Estimated by a model fitted to DFT

indium(III) phosphide, nearest-neighbor Be(In)–Y(In) pair
functional: ML-HSE06
binding energy (positive if they attract) (Fermi level at the valence band's top): 0.1 eV

monoclinic HfO2 (P21/c), Ta on Hf's site next to Te on O's site
functional: estimated HSE06
remark: shallow levels aren't counted
transition level above valence band (+7/+5): 0.7 eV

Ge (Fd-3m), P migration by the interstitial mechanism, diamond-cubic, charge +1
functional: estimated HSE06
migration barrier: 0.51 eV

alpha-quartz silicon dioxide, nearest-neighbor F(i)–Li(i) pair
functional: ML-predicted HSE06
binding energy (positive if they attract) (between neutral defects): 6.88 eV

aluminum nitride, rhenium interstitial migration, charge state 0
functional: surrogate HSE06
migration barrier: 1.63 eV

InGaZnO4 (P2/m), P migration by the interstitial mechanism, ordered crystalline, charge +1
functional: ML-estimated r2SCAN
migration barrier: 1.11 eV

wurtzite beryllia, nearest-neighbor As(O)–F(O) pair
functional: ML-predicted HSE06
remark: shallow levels aren't counted
transition level above valence band (+4/+3): 0.19 eV

2H-MoS2 (P63/mmc), N on S's site next to Si on Mo's site
functional: ML-predicted HSE06
binding energy (positive if they attract) (N_S(0) + Si_Mo(0) → N_S–Si_Mo(0)): 0.24 eV